Calculated results with some random noise added

approximate DFT-HSE06 predicts that Sn on Hf's site next to a vacancy of Hf in monoclinic HfO2 (space group P21/c) (remark: the host may rearrange around Sn_Hf–v_Hf(-2); Sn_Hf–v_Hf(-4) may not be converged; Sn_Hf–v_Hf can rearrange into a lower defect) has a transition level (2-/4-) above E_v of 1.82 eV.

approximate DFT-HSE06 gives substitutional S on the O site paired with substitutional S on the O site in monoclinic Ga2O3 a transition level (2+/0) above E_v of 1.98 eV.

approximate DFT-HSE06 predicts that H in an interstitial position paired with a W monovacancy in 2H-WSe2 has a double acceptor level (1-/2-) above E_v of 0.4 eV.

approximate DFT-HSE06 predicts that an oxygen divacancy in alpha-quartz SiO2 has an acceptor level (0/1-) above E_v of 7.4 eV.